1. PdHf3Sb7 (100) surface (Pnma, #62): ML-RPBE DFT (RPBE) adsorption energy for S* -1.47 eV
2. Ti7CaAl2 (I4/mmm), (001) surface: an ML model of the study of adsorption in HSE06+D4 (starting from r2SCAN's structures) HSE06-D4 adsorption energy of CO -3.75 eV
3. Zn3Zr2 (101) surface (I4/mmm, #139): ML-r²SCAN sulfur adsorption energy calculated with the r²SCAN functional -3.19 eV
4. GaAu3Si2 (11-21) surface (P6/mmm, #191): ML-r²SCAN nitrogen adsorption energy calculated with the r²SCAN functional -0.25 eV
5. Al4Si3GeMoAu16 (010) surface (Imm2, #44): ML-r²SCAN ΔE_CH3* (r2SCAN) 0.46 eV
6. Pt7Ru3 (111) surface (Im-3m, #229): ML-r²SCAN ΔE_H2O* (r2SCAN) -0.72 eV
7. Ba16O15 (101) surface (Pmmm, #47): ML-r²SCAN ΔE_CO* (r2SCAN) -1.32 eV
8. AlNi2B2 (221) surface (Cmmm, #65): an ML model of the study of adsorption in HSE06 (starting from r2SCAN+rVV10's structures) hydrogen adsorption energy calculated with the HSE06 hybrid functional -0.46 eV